Surrogate-model predictions

We ran ML-HSE06 hybrid DFT on Ta on Hf's site next to Zr on O's site in HfZrO4 (space group Pc) (an ordered alloy) and found that its Eb (Ta_{Hf}[+1] + Zr_{O}[+1] ⇌ (Ta_{Hf}–Zr_{O})[+2], positive means attraction) is 0.75 eV. When the cobalt-fluorine pair (Co_{i}–F_{O}) in C-type yttrium oxide is calculated with ML-HSE06 hybrid DFT, the Eb (F_{O}[0] + Co_{i}[0] ⇌ (F_{O}–Co_{i})[0], positive means attraction) is 0.55 eV. We ran ML-estimated HSE06 hybrid DFT on interstitial Fe next to interstitial Na in zinc-blende InP (space group F-43m) and found that its Eb (Fe_{i}[+1] + Na_{i}[+1] ⇌ (Fe_{i}–Na_{i})[+2], positive means attraction) is -0.18 eV. When the magnesium-gold pair (MgSi–AuSi) in silicon (Si) is calculated with ML-HSE06 hybrid DFT, the Eb (Au_{Si}[0] + Mg_{Si}[0] ⇌ (Au_{Si}–Mg_{Si})[0], positive means attraction) is 2.08 eV. We ran ML-predicted HSE06 hybrid DFT on the nitrogen-silver pair (NO–AgGa) in β-gallium oxide and found that its Eb (neutral defects, positive means attraction) is 1.55 eV. When the manganese-fluorine pair (Mn_{i}–F_{O}) in monoclinic hafnium oxide (space group P2_1/c, monoclinic) is calculated with ML-predicted HSE06 hybrid DFT, the Eb (F_{O}[+1] + Mn_{i}[+4] ⇌ (F_{O}–Mn_{i})[+5], positive means attraction) is -0.82 eV. When a complex of vanadium in an interstitial position and an indium substitutional on zinc in zinc oxide (ZnO) is calculated with ML-predicted HSE06 hybrid DFT, the Eb (neutral defects, positive means attraction) is -0.35 eV. When the oxygen-arsenic pair (O_{i}–As_{Ge}) in zinc-blende Si0.5Ge0.5 (atomically ordered alloy) is calculated with estimated HSE06 hybrid DFT, the Eb (neutral defects, positive means attraction) is 0.15 eV.